Estimated by a model fitted to DFT

compound & theory & remark & work of separation [J/m²] \\
\hline
tetragonal CuInS2(110) covered by cubic TiRu(100) & ML-estimated r²SCAN+rVV10 & this method failed a lab check: work of separation & 2.56 \\
trigonal Er2O2Se(0001) covered by cubic BaO(100) & ML-estimated r²SCAN+rVV10 & - & 0.56 \\